{"compound": "Nd5Nb2N2O4 (1 0 2) surface", "space_group": "Amm2", "method": "ML-PBEsol", "work function φ [eV]": 2.71}
{"compound": "AlGaAsN", "space_group": "P63mc", "system": "iron-for-gallium substitution (Fe_Ga)", "method": "ML-r2SCAN+rVV10 with HSE06 band edges", "remark": "further charges may be stable", "(0/−) defect level above the top of the valence band [eV]": 1.02}
{"compound": "LaZnAl2 (1 1 0) surface", "space_group": "Cmcm", "method": "ML-r2SCAN", "work function φ [eV]": 2.91}
{"compound": "Li5AuO4", "space_group": "I-4", "method": "ML-HSE06", "static dielectric constant κ": 9.0}
{"compound": "InGaTeSe4", "space_group": "Cc", "system": "antimony-for-indium substitution (Sb_In)", "method": "ML-r2SCAN with HSE06 band edges", "remark": "further charges may be stable", "(0/−) defect level above the top of the valence band [eV]": 1.45}
{"compound": "Ta2CoRhSn2", "space_group": "Pm", "system": "at 300 K", "method": "ML-r2SCAN", "κ_L (isotopically pure) [W/m-K]": 14.4}
{"compound": "1L tin selenide on a titanium disulfide electrode", "method": "ML-r2SCAN+rVV10 with HSE06 band edges", "remark": "this method failed a lab check", "n-SBH [eV]": 1.56}
{"compound": "Co3Hf deposited on a-HfO2", "method": "ML-r2SCAN", "remark": "a learned potential made the glass", "rigid work of separation [J m-2]": 3.04}
{"compound": "amorphous Sb6Ge68Te26", "method": "ML-r2SCAN+rVV10", "remark": "a learned potential made the glass", "gravimetric density [g/cm³]": 5.45}
{"compound": "Y2PtO4", "space_group": "Pbca", "method": "ML-r2SCAN", "electron effective mass m* [mₑ]": 0.91}
{"compound": "Ba3CaSb2O9", "space_group": "P-3m1", "method": "ML-r2SCAN", "rigidity modulus [GPa]": 82}
{"compound": "Mg17Al12", "space_group": "I-43m", "method": "ML-r2SCAN", "intraband plasma frequency [eV]": 4.34}